Surrogate-model predictions

ML-HSE06 predicts that interstitial F next to interstitial Ni in hexagonal La2O3 (P-3m1) has an E<sub>bind</sub> ((F<sub>i</sub>-Ni<sub>i</sub>)<sup>0</sup> formed from F<sub>i</sub><sup>-1</sup> + Ni<sub>i</sub><sup>+1</sup>, positive if bound) of 0.45 eV.
ML-HSE06 predicts that the complex formed by a Ni substitutional on C and a P substitutional on Si (Ni<sub>C</sub>–P<sub>Si</sub>) in 3C-silicon carbide has an E<sub>bind</sub> ((Ni<sub>C</sub>-P<sub>Si</sub>)<sup>-1</sup> formed from Ni<sub>C</sub><sup>-2</sup> + P<sub>Si</sub><sup>+1</sup>, positive if bound) of 1.81 eV.